Machine-learning estimates, not calculations

According to ML-predicted r²SCAN+rVV10, P6/mmm SrAg5(0001) on Fm-3m AcH2(111) has an ideal work of separation (W_sep) of 1.49 J/m2.
According to ML-predicted r²SCAN+rVV10, Ba(110)/B-terminated Ta2B(001) (remark: this method has passed no lab check, and failed one on pairs that react) has a separation work of 2.16 J/m2.
At the ML-predicted r²SCAN+rVV10 level, Pm-3n W(110) on Fm-3m Au(110) shows an ideal work of separation (W_sep) of 4.13 J/m2.
According to ML-predicted r²SCAN+rVV10, Sr(001)/ZrSi(111) (remark: this method has passed no lab check, and failed one on pairs that react) has a separation work of 1.46 J/m2.
According to ML-predicted r²SCAN+rVV10, Pt(100) on FeRh(100) has an ideal work of separation (W_sep) of 5.4 J/m2.
At the ML-predicted r²SCAN+rVV10 level, TaAs(103) on Ir(110) shows an ideal work of separation (W_sep) of 3.89 J/m2.
According to ML-predicted r²SCAN+rVV10, Pm-3m LaB6(111) on R-3m Ti5Al2C3(0001) has an ideal work of separation (W_sep) of 3.56 J/m2.
At the ML-predicted r²SCAN+rVV10 level, Pd3S(111) on Sr(10-11) shows an ideal work of separation (W_sep) of 2.64 J/m2.
At the ML-predicted r²SCAN+rVV10 level, PtSn2(111) on TaC(100) shows an ideal work of separation (W_sep) of 1.07 J/m2.
According to ML-predicted r²SCAN+rVV10, Zr(0001)/IrO2(100) (remark: this method has passed no lab check, and failed one on pairs that react) has a separation work of 6.34 J/m2.
At the ML-predicted r²SCAN+rVV10 level, P63cm GdInO3(11-20) on C2/c V2Se9(110) shows an ideal work of separation (W_sep) of 0.51 J/m2.
According to ML-predicted r²SCAN+rVV10, Mo(100) on RbTbSe2(10-14) (remark: this method failed a lab check: work of separation) has an ideal work of separation (W_sep) of 1.52 J/m2.
According to ML-predicted r²SCAN+rVV10, ZrNi3(0001) on InSb(110) (remark: this method failed a lab check: work of separation) has an ideal work of separation (W_sep) of 2.17 J/m2.
According to ML-predicted r²SCAN+rVV10, Au(111)/TiO2-terminated BaTiO3(001) (remark: this method failed a lab check: a work of adhesion's change between two substrates) has a separation work of 0.85 J/m2.
At the ML-predicted r²SCAN+rVV10 level, MoP(10-11) on Nb3B4(001) shows an ideal work of separation (W_sep) of 4.64 J/m2.
According to ML-predicted r²SCAN+rVV10, CsICl2(10-11) on Ag2BaSnS4(010) has an ideal work of separation (W_sep) of 0.5 J/m2.
At the ML-predicted r²SCAN+rVV10 level, AgScO2(01-12) on MgI2(01-11) shows an ideal work of separation (W_sep) of 0.5 J/m2.
According to ML-predicted r²SCAN+rVV10, AuI(001) on InGaO3(11-20) has an ideal work of separation (W_sep) of 0.36 J/m2.
According to ML-predicted r²SCAN+rVV10, NbIr3(110) on AlB2(0001) has an ideal work of separation (W_sep) of 5.69 J/m2.
According to ML-predicted r²SCAN+rVV10, NdNbO4(22-1) on trigonal Pr2O3(0001) has an ideal work of separation (W_sep) of 1.82 J/m2.
At the ML-predicted r²SCAN+rVV10 level, Fm-3m Co2FeAl(100) on Fm-3m TaN(100) shows an ideal work of separation (W_sep) of 3.05 J/m2.
According to ML-predicted r²SCAN+rVV10, P4/mmm TaRu(101) on F-43m InSb(111)A (remark: this method failed a lab check: work of separation) has an ideal work of separation (W_sep) of 2.25 J/m2.
At the ML-predicted r²SCAN+rVV10 level, C2/c Cu6Sn5(110) on I4/mmm Pa(101) shows an ideal work of separation (W_sep) of 3.11 J/m2.
At the ML-predicted r²SCAN+rVV10 level, ThSe(100) on CaCN2(01-12) (remark: this method failed a lab check: work of separation) shows an ideal work of separation (W_sep) of 0.63 J/m2.
According to ML-predicted r²SCAN+rVV10, PtSe2(0001) on Ta2B(211) has an ideal work of separation (W_sep) of 1.93 J/m2.
According to ML-predicted r²SCAN+rVV10, Li(110) on Ca4As2O(101) (remark: this method failed a lab check: work of separation) has an ideal work of separation (W_sep) of 0.91 J/m2.
At the ML-predicted r²SCAN+rVV10 level, CoSi2(111) on YGa2(0001) shows an ideal work of separation (W_sep) of 2.8 J/m2.
According to ML-predicted r²SCAN+rVV10, AlGaN2(100) [wurtzite (11-20)] on MgS(100) has an ideal work of separation (W_sep) of 2.39 J/m2.
At the ML-predicted r²SCAN+rVV10 level, Pm-3m TiIr3(111) on Pm-3m Fe4N(111) shows an ideal work of separation (W_sep) of 5.62 J/m2.
According to ML-predicted r²SCAN+rVV10, Ga(100) on NbC(100) has an ideal work of separation (W_sep) of 1.28 J/m2.
At the ML-predicted r²SCAN+rVV10 level, Ni3Ge(100) on CaAgP(10-10) (remark: this method failed a lab check: work of separation) shows an ideal work of separation (W_sep) of 3.43 J/m2.
According to ML-predicted r²SCAN+rVV10, Pm-3m VRh3(100) on P-62m CaP(10-10) (remark: this method failed a lab check: work of separation) has an ideal work of separation (W_sep) of 3.01 J/m2.